compound; symmetry; system; method; result
Al4Ge4Mg2PPb2; P4mm, no. 99; -; ML-r2SCAN; E_coh 3.4 eV per atom
La-Ni-Bi compound La3NiBi5; P63/mcm, no. 193; -; ML-r2SCAN+rVV10; equivalent Debye temperature for the first phonon frequency moment 162 K
ordered Hf0.5Ti0.5O2; I41/amd, no. 141; for T = 300 K; ML-r2SCAN; phonon frequency at which cumulative κ_lat reaches 50% of the total 72 cm⁻¹
NbTiB4 (niobium titanium boride); F-43m, no. 216; -; ML-r2SCAN; crystal density 5.6 g cm⁻³
Cs2Sr2BiP (cesium strontium bismuth phosphide); P4mm, no. 99; -; ML-r2SCAN+SOC; valence-band spin splitting 0.0 meV
La-Cu-Ir-Au compound La2Cu4IrAu; Amm2, no. 38; -; ML-r2SCAN; avg. Im ε_inter for λ from 800 to 2500 nm 38
ordered PrAl0.75In0.75Ga2.5; C2/m, no. 12; -; ML-r2SCAN; ρλ along the worst axis 32 ×10⁻¹⁶ Ω m²
CaMnSnO4(OH); P212121; -; ML-r2SCAN+U and HSE06; sum of infrared (IR) band intensities 8978 km/mol